Properties predicted by machine learning for real and hypothetical materials.

[ML-r²SCAN+rVV10] orthorhombic CaCo2S4 (#43): hole mass = 2.86 m_e
[ML-r²SCAN] monoclinic As2BaO8Si (#12): hole mass = 2.14 m_e
[ML-r²SCAN] K6CuF8 (I4/mmm): hole mass = 26.1 m_e
[ML-r²SCAN+rVV10] monoclinic O4Sc2Zn (#11): hole mass = 1.76 m_e
[ML-r²SCAN] CoIrP4 (P21): hole mass = 0.46 m_e
[ML-r²SCAN] Sr2CaWO6 (R-3m): hole mass = 2.65 m_e
[ML-r²SCAN] trigonal AuO6SrTe2 (#143): hole mass = 10.4 m_e
[ML-r²SCAN+U] rhombohedral CdF6Zn2 (#146): hole mass = 3.9 m_e
[ML-r²SCAN] monoclinic In3O18Ru2WZn6 (#4): hole mass = 7.4 m_e
[ML-r²SCAN] orthorhombic B9K5O25Sm6 (#19): hole mass = 13.2 m_e
[ML-r²SCAN+U+rVV10] trigonal Cl6CrKPb (#149): hole mass = 9.3 m_e
[ML-r²SCAN+U] tetragonal CdMg30MnO32 (#123): hole mass = 15.5 m_e
[ML-r²SCAN] rhombohedral Cs4RuSe6 (#167): hole mass = 5.9 m_e
[ML-r²SCAN] RbLiAl8V2O18 (P-3m1): hole mass = 4.6 m_e
[ML-r²SCAN+rVV10] tetragonal Nb2O12Sb (#81): hole mass = 11.7 m_e
[ML-r²SCAN+rVV10] orthorhombic Cl24LiRb3Re4Tl4 (#63): hole mass = 7.3 m_e
[ML-r²SCAN] tetragonal Se3Si4Te5 (#120): hole mass = 1.90 m_e
[ML-r²SCAN] cubic BCuF5 (#205): hole mass = 18.7 m_e
[ML-r²SCAN+rVV10] tetragonal InLiO4Sn (#91): hole mass = 3.9 m_e
[ML-r²SCAN] RbSr2RuO5 (Immm): hole mass = 8.8 m_e
[ML-r²SCAN+U] NiWO4 (C2/m): hole mass = 4.2 m_e
[ML-r²SCAN] Ba2MgH6 (P-3m1): hole mass = 0.90 m_e
[ML-r²SCAN] triclinic Ag2F8GeSr (#1): hole mass = 11.3 m_e
[ML-r²SCAN+rVV10] orthorhombic C8H6N2O4 (#20): hole mass = 4.6 m_e